Si-P-La-Ca-O glass (cation ratio Si:P:La:Ca = 53:21:19:7) | ML-r2SCAN+rVV10 (remark: a learned potential made the glass) | formation energy -3.05 eV/atom
Si-Ge-B-Al-O glass (cation ratio Si:Ge:B:Al = 45:23:21:11) | ML-r2SCAN+rVV10 (remark: a learned potential made the glass) | formation energy -2.59 eV/atom
Si-Sr-Nb-Li-O glass (cation ratio Si:Sr:Nb:Li = 59:18:15:8) | ML-r2SCAN+rVV10 (remark: a learned potential made the glass) | formation energy -3.01 eV/atom
Si<sub>31.3</sub>B<sub>3.5</sub>La<sub>2.3</sub>Ba<sub>1.5</sub>O<sub>38.7</sub>N<sub>22.7</sub> glass | ML-r2SCAN+rVV10 (remark: a learned potential made the glass) | formation energy -2.22 eV/atom
zirconium-bismuth-sulfur glass (30 at.% Zr, 13 at.% Bi and 57 at.% S) | ML-r2SCAN+rVV10 (remark: a learned potential made the glass) | formation energy -1.22 eV/atom
iron-nickel-molybdenum-boron glass (66 at.% Fe, 11 at.% Ni, 11 at.% Mo and 12 at.% B) | ML-r2SCAN (remark: a learned potential made the glass) | formation energy 0.12 eV/atom
amorphous Sc75Al20Sr5 oxide | ML-r2SCAN+rVV10 (remark: a learned potential made the glass) | formation energy -3.65 eV/atom
nickel-molybdenum-boron glass (61 at.% Ni, 16 at.% Mo and 23 at.% B) | ML-r2SCAN (remark: a learned potential made the glass) | formation energy -0.06 eV/atom